Estimated by a model fitted to DFT

Formula  Functional  Remark  Ideal work of separation (W_sep) [J m⁻²]
Ir2Si (100)/NbAs (001) stack  ML-estimated r2SCAN+rVV10  -  5.29
I41md TaAs(103) on Pm-3m YZn(110)  ML-estimated r2SCAN+rVV10  -  2.56
V6Si5 (010)/Hf (10-10) stack  ML-estimated r2SCAN+rVV10  -  4.37
P63/mmc Ti2AlC(0001) on Pm-3m HoRh(111)  ML-estimated r2SCAN+rVV10  -  3.89
Pm-3m ThRh3(110) on Pnma YScO3(001)  ML-estimated r2SCAN+rVV10  this method failed a lab check: work of separation  2.22
hexagonal Co (10-11)/tetragonal YSi2 (101) stack  ML-estimated r2SCAN+rVV10  -  3.7
Cu3Al (100)/YPO4 (110) stack  ML-estimated r2SCAN+rVV10  this method failed a lab check: work of separation  0.6
Zr2InN (0001)/Fe3Si (100) stack  ML-estimated r2SCAN+rVV10  -  4.24
SrSn (010)/HoTl (100) stack  ML-estimated r2SCAN+rVV10  -  1.32
K2Se3 (110)/Na2O (111) stack  ML-estimated r2SCAN+rVV10  -  0.32
Nb3Ge (100)/Ca4As2O (001) stack  ML-estimated r2SCAN+rVV10  this method failed a lab check: work of separation  1.59
NaYS2 (0001)/TbN (100) stack  ML-estimated r2SCAN+rVV10  -  0.51